amorphous Al21.8Ti15.2O63
functional: ML-r²SCAN
remark: a learned potential made the glass
formation energy per atom: -3.03 eV atom⁻¹

amorphous silicon-arsenic-tellurium-sulfur (25 at.% Si, 9 at.% As, 10 at.% Te and 56 at.% S)
functional: ML-r2SCAN+D3
remark: a learned potential made the glass
formation energy per atom: -0.43 eV atom⁻¹

amorphous Ge32As21Si7Se40
functional: ML-r2SCAN+D3
remark: a learned potential made the glass
formation energy per atom: -0.09 eV atom⁻¹

amorphous Si15.1Y14.7Mg8.9O61.2
functional: ML-r²SCAN
remark: a learned potential made the glass
formation energy per atom: -3.29 eV atom⁻¹

amorphous Mg24.9Y16.9Si2.7O55.6
functional: ML-r²SCAN
remark: a learned potential made the glass
formation energy per atom: -3.16 eV atom⁻¹

amorphous La44Si30Al14Ti12 oxide
functional: ML-r²SCAN
remark: a learned potential made the glass
formation energy per atom: -3.39 eV atom⁻¹

amorphous germanium-tellurium-selenium (11 at.% Ge, 21 at.% Te and 68 at.% Se)
functional: ML-r2SCAN+D3
remark: a learned potential made the glass
formation energy per atom: -0.01 eV atom⁻¹

amorphous Si23Mg13.1Ti2.3O57.3N4.3
functional: ML-r²SCAN
remark: a learned potential made the glass
formation energy per atom: -2.79 eV atom⁻¹

amorphous Ga31Sr15.3O37.6N16.1
functional: ML-r²SCAN
remark: a learned potential made the glass
formation energy per atom: -1.99 eV atom⁻¹

amorphous germanium-tellurium (21 at.% Ge and 79 at.% Te)
functional: ML-r2SCAN+D3
remark: a learned potential made the glass
formation energy per atom: 0.08 eV atom⁻¹

amorphous Si22.5Sc9.6Ti4.8O51.1N12
functional: ML-r²SCAN
remark: a learned potential made the glass
formation energy per atom: -2.73 eV atom⁻¹

amorphous Sr26.8La7.7Si5.4Mg5.4O54.6
functional: ML-r²SCAN
remark: a learned potential made the glass
formation energy per atom: -3.07 eV atom⁻¹

amorphous germanium-antimony-selenium-sulfur (5 at.% Ge, 17 at.% Sb, 31 at.% Se and 47 at.% S)
functional: ML-r2SCAN+D3
remark: a learned potential made the glass
formation energy per atom: -0.05 eV atom⁻¹

amorphous Si17.5Ti14.2Y4.7O49.6N14
functional: ML-r²SCAN
remark: a learned potential made the glass
formation energy per atom: -2.62 eV atom⁻¹

amorphous Si18.7Sc9.9Ta5.5O65.9
functional: ML-r²SCAN
remark: a learned potential made the glass
formation energy per atom: -3.11 eV atom⁻¹

amorphous Si18.4Ta10Y3.9O67.7
functional: ML-r²SCAN
remark: a learned potential made the glass
formation energy per atom: -3.02 eV atom⁻¹

amorphous Si27.6Al6.9O65.5
functional: ML-r²SCAN
remark: a learned potential made the glass
formation energy per atom: -2.93 eV atom⁻¹

amorphous germanium-arsenic-antimony-selenium (27 at.% Ge, 47 at.% As, 23 at.% Sb and 3 at.% Se)
functional: ML-r2SCAN+D3
remark: a learned potential made the glass
formation energy per atom: 0.03 eV atom⁻¹

amorphous Ge57Se21Te22
functional: ML-r2SCAN+D3
remark: a learned potential made the glass
formation energy per atom: 0.01 eV atom⁻¹

amorphous Mn32Sc27Sb27Al14 oxide
functional: ML-r²SCAN
remark: a learned potential made the glass
formation energy per atom: -2.48 eV atom⁻¹

amorphous S92Sr8 oxynitride with 27% N
functional: ML-r²SCAN
remark: a learned potential made the glass
formation energy per atom: -1.66 eV atom⁻¹

amorphous Sr11.8Si9.6Ta9.2Al6.2O63.2
functional: ML-r²SCAN
remark: a learned potential made the glass
formation energy per atom: -3.14 eV atom⁻¹

amorphous Al70Ta13Y9Ti8 oxynitride with 37% N
functional: ML-r²SCAN
remark: a learned potential made the glass
formation energy per atom: -2.41 eV atom⁻¹

amorphous gallium-arsenic-selenium (52 at.% Ga, 12 at.% As and 36 at.% Se)
functional: ML-r2SCAN+D3
remark: a learned potential made the glass
formation energy per atom: -0.47 eV atom⁻¹

amorphous Si16Ga26Se40Te18
functional: ML-r2SCAN+D3
remark: a learned potential made the glass
formation energy per atom: -0.39 eV atom⁻¹

amorphous Ga68Sc32 oxide
functional: ML-r²SCAN
remark: a learned potential made the glass
formation energy per atom: -2.65 eV atom⁻¹

amorphous germanium-silicon-antimony (12 at.% Ge, 17 at.% Si and 71 at.% Sb)
functional: ML-r2SCAN+D3
remark: a learned potential made the glass
formation energy per atom: 0.03 eV atom⁻¹

amorphous Al18.6Y15.6La8O46.8N11
functional: ML-r²SCAN
remark: a learned potential made the glass
formation energy per atom: -3.01 eV atom⁻¹

amorphous Si32.1Sc4.4O48.9N14.6
functional: ML-r²SCAN
remark: a learned potential made the glass
formation energy per atom: -2.49 eV atom⁻¹

amorphous La18.7Al14.8Si5.4O61.1
functional: ML-r²SCAN
remark: a learned potential made the glass
formation energy per atom: -3.41 eV atom⁻¹

amorphous Si30.9Ti4.2O53.8N11
functional: ML-r²SCAN
remark: a learned potential made the glass
formation energy per atom: -2.55 eV atom⁻¹

amorphous Ge84Ti16 oxide
functional: ML-r²SCAN
remark: a learned potential made the glass
formation energy per atom: -2.24 eV atom⁻¹